ML-r²SCAN shifted to the HSE06 gap predicts that Ba2CaMg3F12 (space group R-3m) has an onset of direct absorption at 10 per μm of 9.95 eV.

ML-r²SCAN shifted to the HSE06 gap gives PbSnO3 (space group P2/c) an onset of direct absorption at 10 per μm of 4.04 eV.

ML-r²SCAN shifted to the HSE06 gap predicts that Sm2TiSnO7 (space group Imma) has an onset of direct absorption at 10 per μm of 5.10 eV.

ML-r²SCAN shifted to the HSE06 gap gives BaLa2Sc2O7 (space group I4/mmm) an onset of direct absorption at 10 per μm of 6.03 eV.

ML-r²SCAN shifted to the HSE06 gap gives Pr2GeO4Se (space group Pbcm) an onset of direct absorption at 10 per μm of 3.90 eV.

ML-r²SCAN+rVV10 shifted to the HSE06 gap gives RbHg2VBr8 (space group P-1) an onset of direct absorption at 10 per μm of 3.92 eV.

ML-r²SCAN+U shifted to the HSE06 gap predicts that Ho2NiY4O10 (space group P21/c) has an onset of direct absorption at 10 per μm of 5.86 eV.

ML-r²SCAN+rVV10 shifted to the HSE06 gap predicts that KInThBr6 (space group P-31c) has an onset of direct absorption at 10 per μm of 4.48 eV.

ML-r²SCAN+rVV10 shifted to the HSE06 gap gives Li6Zn3CdIn2Te10 (space group P-1) an onset of direct absorption at 10 per μm of 3.07 eV.

ML-r²SCAN+rVV10 shifted to the HSE06 gap predicts that TbPuBr6 (space group C2) has an onset of direct absorption at 10 per μm of 5.75 eV.

ML-r²SCAN shifted to the HSE06 gap + spin-orbit coupling predicts that Fr4KRb3Ti4Se12 (space group P-1) has an onset of direct absorption at 10 per μm of 2.65 eV.

ML-r²SCAN+rVV10 shifted to the HSE06 gap gives Cs3Rb3Mg2Pa2Cd2S12 (space group I4/mmm) an onset of direct absorption at 10 per μm of 3.50 eV.

ML-r²SCAN shifted to the HSE06 gap predicts that Eu7H12F2 (space group P-6) has an onset of direct absorption at 10 per μm of 2.19 eV.

ML-r²SCAN+rVV10 shifted to the HSE06 gap predicts that Cs2HgCdCl6 (space group Fm-3m) has an onset of direct absorption at 10 per μm of 3.81 eV.

ML-r²SCAN shifted to the HSE06 gap predicts that RbNaDy2O4 (space group P63mc) has an onset of direct absorption at 10 per μm of 6.04 eV.

ML-r²SCAN shifted to the HSE06 gap + spin-orbit coupling predicts that C12H12BiCl3N2 (space group P-1) has an onset of direct absorption at 10 per μm of 4.07 eV.

ML-r²SCAN+rVV10 shifted to the HSE06 gap gives Sr3CeSbS6 (space group R-3c) an onset of direct absorption at 10 per μm of 3.67 eV.

ML-r²SCAN+U shifted to the HSE06 gap predicts that Tl2WMoO6 (space group P1) has an onset of direct absorption at 10 per μm of 2.16 eV.

ML-r²SCAN shifted to the HSE06 gap predicts that BaCu(AsO4)F (space group P212121) has an onset of direct absorption at 10 per μm of 4.71 eV.

ML-r²SCAN shifted to the HSE06 gap gives InSeH (space group Ama2) an onset of direct absorption at 10 per μm of 3.16 eV.

ML-r²SCAN+rVV10 shifted to the HSE06 gap predicts that Ba3SnB6P6Se26 (space group C2) has an onset of direct absorption at 10 per μm of 2.69 eV.

ML-r²SCAN+rVV10 shifted to the HSE06 gap gives FrNiPO4 (space group I4/mcm) an onset of direct absorption at 10 per μm of 5.64 eV.

ML-r²SCAN+rVV10 shifted to the HSE06 gap gives C4H16Cl6Li2Ti (space group Pnnm) an onset of direct absorption at 10 per μm of 4.30 eV.

ML-r²SCAN shifted to the HSE06 gap predicts that HfMn2P12 (space group C2/c) has an onset of direct absorption at 10 per μm of 1.88 eV.

ML-r²SCAN shifted to the HSE06 gap + spin-orbit coupling gives K4Al3Te5Br15 (space group R-3m) an onset of direct absorption at 10 per μm of 2.08 eV.

ML-r²SCAN shifted to the HSE06 gap gives K2Al2O(OH)6 (space group Aea2) an onset of direct absorption at 10 per μm of 7.91 eV.

ML-r²SCAN shifted to the HSE06 gap predicts that perovskite PrGaO3 has an onset of direct absorption at 10 per μm of 6.34 eV.

ML-r²SCAN shifted to the HSE06 gap gives Rb4SnO5 (space group I4) an onset of direct absorption at 10 per μm of 4.39 eV.

ML-r²SCAN+rVV10 shifted to the HSE06 gap predicts that C14H24Cu2O22 (space group P-1) has an onset of direct absorption at 10 per μm of 5.43 eV.

ML-r²SCAN+rVV10 shifted to the HSE06 gap predicts that InGa3P4 (space group P-43m) has an onset of direct absorption at 10 per μm of 3.10 eV.

ML-r²SCAN+rVV10 shifted to the HSE06 gap predicts that VSe3 (space group P21/m) has an onset of direct absorption at 10 per μm of 1.54 eV.

ML-r²SCAN+rVV10 shifted to the HSE06 gap predicts that Rb4YPu3S8 (space group R-3m) has an onset of direct absorption at 10 per μm of 2.81 eV.